Predictions of a model fitted to DFT (not first-principles results):

BaMgP2O7 (barium magnesium diphosphate) (P-1), (001) surface plane
functional: ML-DFT (r2SCAN)
specific surface energy: 0.5 J/m^2

Hf11N12 (R-3m)
functional: ML-DFT-PBEsol
enthalpy of formation: -1.8 eV/atom